Machine-learning estimates, not calculations

Task: estimate the ML-estimated r2SCAN+rVV10 result for Fd-3m Ge(100) on Cmc21 Rb2Se3(110).
Answer: work of separation 0.7 J/m²

Task: estimate the ML-estimated r2SCAN+rVV10 result for the ThIr5(11-21)/tetragonal GeO2(101) interface (remark: this method failed a lab check: work of separation).
Answer: work of separation 2.4 J/m²

Q: What does ML-estimated r2SCAN+rVV10 give for the V6Si5(010)/W2C(010) interface?
A: The work of separation is 4.8 J/m².

Q: What does ML-estimated r2SCAN+rVV10 give for the PtSe2(0001)/IrSi(101) interface?
A: The work of separation is 0.8 J/m².

Q: What does ML-estimated r2SCAN+rVV10 give for RuAl(110) on ThO2(111) (fluorite structure) (remark: this method failed a lab check: a work of adhesion's change between two substrates)?
A: The work of separation is 1.3 J/m².

Q: What does ML-estimated r2SCAN+rVV10 give for the GaS(0001)/CaCrO4(100) interface?
A: The work of separation is 0.3 J/m².

Task: estimate the ML-estimated r2SCAN+rVV10 result for the rhombohedral LaAlO3(01-12)/Bi2In4S9(001) interface.
Answer: work of separation 0.9 J/m²

Task: estimate the ML-estimated r2SCAN+rVV10 result for the TiSi2(001) (Cmcm)/SrCaSi(100) interface (remark: this method failed a lab check: work of separation).
Answer: work of separation 0.9 J/m²

Task: estimate the ML-estimated r2SCAN+rVV10 result for the Ni3Sn4(100)/Mo2GaC(0001) interface.
Answer: work of separation 3.8 J/m²

Task: estimate the ML-estimated r2SCAN+rVV10 result for the NdTe(100)/Ni(100) interface.
Answer: work of separation 2.4 J/m²

Q: What does ML-estimated r2SCAN+rVV10 give for the GaSb(100)/LaSF(001) interface?
A: The work of separation is 0.4 J/m².

Task: estimate the ML-estimated r2SCAN+rVV10 result for P4/mmm BaNb7O9(001) on P63/mmc YSF(10-10) (remark: this method failed a lab check: work of separation).
Answer: work of separation 0.8 J/m²

Task: estimate the ML-estimated r2SCAN+rVV10 result for an Au(111)/Ti-terminated 312 MAX-type Ti3SiC2(0001) stack (remark: this method has passed no lab check, and failed one on pairs that react).
Answer: work of separation 4.6 J/m²

Q: What does ML-estimated r2SCAN+rVV10 give for P213 CoSi(110) on Fd-3m LaNi2(110)?
A: The work of separation is 3.5 J/m².

Task: estimate the ML-estimated r2SCAN+rVV10 result for a V(110)/orthorhombic perovskite-type LaGaO3(010) stack (remark: this method failed a lab check: a work of adhesion's change between two substrates).
Answer: work of separation 4.1 J/m²

Q: What does ML-estimated r2SCAN+rVV10 give for the RbTbSe2(0001)/Y2GeO5(110) interface?
A: The work of separation is 0.4 J/m².

Task: estimate the ML-estimated r2SCAN+rVV10 result for the VNi3(101)/Mo(110) interface.
Answer: work of separation 5.2 J/m²

Q: What does ML-estimated r2SCAN+rVV10 give for the FePt(001)/SrSn(001) interface?
A: The work of separation is 2.2 J/m².

Task: estimate the ML-estimated r2SCAN+rVV10 result for the SrHg(100)/FeSi(100) interface (remark: this method failed a lab check: work of separation).
Answer: work of separation 2.1 J/m²

Q: What does ML-estimated r2SCAN+rVV10 give for the CaMg2N2(0001)/BeSe(111)A interface?
A: The work of separation is 2.1 J/m².

Task: estimate the ML-estimated r2SCAN+rVV10 result for the PtS2(0001)/CdAs2(100) interface.
Answer: work of separation 0.5 J/m²

Task: estimate the ML-estimated r2SCAN+rVV10 result for the VNi3(112)/Zr2Si(101) interface.
Answer: work of separation 4 J/m²

Q: What does ML-estimated r2SCAN+rVV10 give for the SrSiO3(11-1)/Se(10-10) interface?
A: The work of separation is 0.3 J/m².

Q: What does ML-estimated r2SCAN+rVV10 give for the Nb3Pt(100)/Ti5Si3(10-10) interface?
A: The work of separation is 4.5 J/m².